platinic oxide (P4_2/mnm, No. 136) by ML-hybrid DFT (HSE06) → electronic permittivity 8.8
Sc2TeS2 (Immm, No. 71), Te vacancy by ML-hybrid DFT (HSE06) (remark: further charges may be stable) → transition level above valence band (+1/0) 1.66 eV
Ni3La/ZrO2, interfacial oxygen 7 nm⁻² by ML-DFT (r2SCAN) (remark: a learned potential made the glass) → unrelaxed work of separation 3.18 J/m²
UReB3 (P6_3/mmc, No. 194), neutral U vacancy, in the uranium-rich limit by ML-DFT (r2SCAN) → formation energy 4.28 eV
Sr2YC (P6_3mc, No. 186) by ML-r²SCAN+D4 → bulk modulus 24.2 GPa
Ca3Si2As4 (C2/c, No. 15) by ML-DFT (r2SCAN) (remark: without LO-TO splitting) → highest zone-center phonon 475 cm⁻¹
Ho2Pt2Ni15 (R-3m, No. 166), (11-23) surface plane by ML-DFT (r2SCAN) → surface energy 2.08 J/m²
a-Si-Hf (22 at.% Hf, balance Si) by ML-DFT (r2SCAN) (remark: a learned potential made the glass) → density 6.65 g/cm³